{"formula": "monoclinic Zn₃LaAs₃", "sg": "P2₁", "xc": "ML-r2SCAN meta-GGA", "r2SCAN high-frequency relative permittivity": 14.2}